A fitted model's guesses for possibly hypothetical materials

[ML-HSE06 + spin-orbit coupling] Si/Al0.8125Ga0.1875As0.8125P0.1875 on Si0.5Ge0.5(001) (remark: this method failed a lab check): valence band offset Ev(first layer) − Ev(second layer) = 0.3 eV
[ML-HSE06 + spin-orbit coupling] junction between ZnSe and InAs0.875P0.125, coherently strained to (001)-oriented GaAs (remark: this method failed a lab check): valence band offset Ev(first layer) − Ev(second layer) = -1.1 eV
[ML-HSE06 + spin-orbit coupling] junction between In0.125Al0.25Ga0.625As and Al0.375Ga0.625P, coherently strained to (001)-oriented GaP (remark: this method failed a lab check): valence band offset Ev(first layer) − Ev(second layer) = 0.9 eV
[ML-HSE06 + spin-orbit coupling] junction between Al0.25Ga0.75As and In0.125Al0.125Ga0.75As, coherently strained to (110)-oriented Ge (remark: this method failed a lab check): valence band offset Ev(first layer) − Ev(second layer) = -0.1 eV
[ML-HSE06 + spin-orbit coupling] In0.3125Al0.4375Ga0.25N/AlN on GaN(0001) (remark: this method failed a lab check): valence band offset Ev(first layer) − Ev(second layer) = 0.6 eV
[ML-HSE06 + spin-orbit coupling] junction between Si0.9375Sn0.0625 and Si0.15625Ge0.84375, coherently strained to (001)-oriented Si0.75Ge0.25 (remark: this method failed a lab check): valence band offset Ev(first layer) − Ev(second layer) = -0.6 eV
[ML-HSE06 + spin-orbit coupling] junction between In0.625Ga0.375As0.875P0.125 and In0.125Al0.5Ga0.375As0.25Sb0.75, coherently strained to (110)-oriented GaAs0.5625Sb0.4375 (remark: this method failed a lab check): valence band offset Ev(first layer) − Ev(second layer) = -0.6 eV
[ML-HSE06 + spin-orbit coupling] junction between AlAs0.0625Sb0.9375 and InAs, coherently strained to (001)-oriented GaAs0.25Sb0.75 (remark: this method failed a lab check): valence band offset Ev(first layer) − Ev(second layer) = 0.2 eV
[ML-HSE06 + spin-orbit coupling] In0.6875Ga0.3125P/In0.5625Al0.4375As on GaAs0.3125Sb0.6875(001) (remark: this method failed a lab check): valence band offset Ev(first layer) − Ev(second layer) = 0.0 eV
[ML-HSE06 + spin-orbit coupling] junction between Ge and In0.1875Al0.8125As0.625Sb0.375, coherently strained to (001)-oriented GaSb (remark: this method failed a lab check): valence band offset Ev(first layer) − Ev(second layer) = 0.8 eV
[ML-HSE06 + spin-orbit coupling] junction between Si0.09375Ge0.90625 and Si0.8125Ge0.125Sn0.0625, coherently strained to (001)-oriented Si0.75Ge0.25 (remark: this method failed a lab check): valence band offset Ev(first layer) − Ev(second layer) = 0.6 eV
[ML-HSE06 + spin-orbit coupling] junction between InAs and In0.8125Ga0.1875As0.625Sb0.375, coherently strained to (110)-oriented In0.55Ga0.45As (remark: this method failed a lab check): valence band offset Ev(first layer) − Ev(second layer) = -0.4 eV
[ML-HSE06 + spin-orbit coupling] junction between AlN and In0.125Al0.375Ga0.5N, coherently strained to (0001)-oriented GaN (remark: this method failed a lab check): valence band offset Ev(first layer) − Ev(second layer) = -0.4 eV
[ML-HSE06 + spin-orbit coupling] junction between CdS and In0.5Al0.1875Ga0.3125As, coherently strained to (110)-oriented GaSb (remark: this method failed a lab check): valence band offset Ev(first layer) − Ev(second layer) = -1.3 eV
[ML-HSE06 + spin-orbit coupling] junction between Al0.1875Ga0.8125P and In0.1875Al0.125Ga0.6875As0.0625P0.9375, coherently strained to (110)-oriented AlAs0.4375P0.5625 (remark: this method failed a lab check): valence band offset Ev(first layer) − Ev(second layer) = 0.0 eV
[ML-HSE06 + spin-orbit coupling] junction between Al0.6875Ga0.3125N and In0.25Al0.6875Ga0.0625N, coherently strained to (0001)-oriented InN (remark: this method failed a lab check): valence band offset Ev(first layer) − Ev(second layer) = 0.0 eV
[ML-HSE06 + spin-orbit coupling] In0.75Al0.25As0.75Sb0.25/MgSe on In0.3125Ga0.6875Sb(001) (remark: this method failed a lab check): valence band offset Ev(first layer) − Ev(second layer) = 1.8 eV
[ML-HSE06 + spin-orbit coupling] junction between In0.1875Ga0.8125As and AlAs0.875P0.125, coherently strained to (001)-oriented GaAs (remark: this method failed a lab check): valence band offset Ev(first layer) − Ev(second layer) = 0.7 eV
[ML-HSE06 + spin-orbit coupling] junction between GaAs and GaSb, coherently strained to (001)-oriented GaAs (remark: this method failed a lab check): valence band offset Ev(first layer) − Ev(second layer) = -1.1 eV
[ML-HSE06 + spin-orbit coupling] Al0.625Ga0.375As/In0.6875Al0.3125P on GaAs(001) (remark: this method failed a lab check): valence band offset Ev(first layer) − Ev(second layer) = 0.2 eV
[ML-HSE06 + spin-orbit coupling] junction between In0.8125Ga0.1875As and GaAs0.3125Sb0.6875, coherently strained to (001)-oriented AlAs0.625Sb0.375 (remark: this method failed a lab check): valence band offset Ev(first layer) − Ev(second layer) = -0.5 eV
[ML-HSE06 + spin-orbit coupling] junction between Ge and Al0.3125Ga0.6875P0.625Sb0.375, coherently strained to (001)-oriented Si0.5Ge0.5 (remark: this method failed a lab check): valence band offset Ev(first layer) − Ev(second layer) = 0.4 eV
[ML-HSE06 + spin-orbit coupling] CdS/Si0.96875Sn0.03125 on In0.125Ga0.875As(110) (remark: this method failed a lab check): valence band offset Ev(first layer) − Ev(second layer) = -1.4 eV
[ML-HSE06 + spin-orbit coupling] junction between In0.375Ga0.625As0.125Sb0.875 and In0.5Al0.0625Ga0.4375Sb, coherently strained to (001)-oriented GaSb (remark: this method failed a lab check): valence band offset Ev(first layer) − Ev(second layer) = -0.1 eV